Approximate values from a learned model for materials that may not exist.

Compound, Symmetry, System, Method, Remark, Trap level Et − Ev (+1/0) [eV]
InN, F-43m, interstitial H, ML-DFT-HSE06, further charges may be stable, 0.48
W3Te2Se4, P-6m2, F_Te center, ML-r²SCAN+rVV10 with HSE06 band edges, further charges may be stable, 0.99
Fe2MoO10Te2, P21/c, Mo_Te center, ML-DFT-HSE06, further charges may be stable, 2.48
rocksaline MoMgN2, -, Gd_Mg center, ML-r²SCAN with HSE06 band edges, further charges may be stable; 4f levels left out, 1.17